Machine-learning estimates, not calculations

theta-Al2O3, interstitial Cl next to interstitial H; surrogate HSE06; neutral-state association energy: 2.95 eV
monoclinic HfO2, Ta_Hf-Na_i pair; surrogate HSE06; charge-conserving binding energy for Ta_Hf(-1) + Na_i(0) → Ta_Hf–Na_i(-1): 0.45 eV
4H-silicon carbide, defect pair of carbon-site vanadium and silicon-site yttrium; surrogate hybrid DFT (HSE06) (remark: shallow levels aren't counted); trap depth E_c − E_t (3+/2+): 3.11 eV